Rb3Ac2HfTe4Au5S4 in P21/c
functional: ML-r2SCAN+rVV10
distance to the next valence band: 0.089 eV

Ba6Rh2AsF3 in C2/m
functional: ML-r2SCAN+rVV10
distance to the next valence band: 0.148 eV

BaZr4O9 in C2/m
functional: ML-DFT (r2SCAN)
distance to the next valence band: 0.037 eV

C2H4PbN8O2 in P-1
functional: ML-r2SCAN+rVV10
distance to the next valence band: 0.106 eV

Cs2TiO2Se in P2_1/m
functional: ML-r2SCAN+rVV10
distance to the next valence band: 0.029 eV

C13H9AlF2Gd2Se in Cc
functional: ML-r2SCAN+rVV10
distance to the next valence band: 0.009 eV

ZnGa4Cu2Se5S3 in P1
functional: ML-DFT (r2SCAN)
distance to the next valence band: 0.005 eV

C14H18Cl2N2 in C2
functional: ML-r2SCAN+rVV10
distance to the next valence band: 0.029 eV

Ba3Al2Ge4O14 in C2
functional: ML-DFT (r2SCAN)
distance to the next valence band: 0.020 eV

ScSI in Pmmn
functional: ML-r2SCAN+rVV10
distance to the next valence band: 0.084 eV

Se12H6F4 in P-1
functional: ML-r2SCAN+rVV10
distance to the next valence band: 0.398 eV

K7O2Cl3 in I4/mmm
functional: ML-DFT (r2SCAN)
distance to the next valence band: 0.000 eV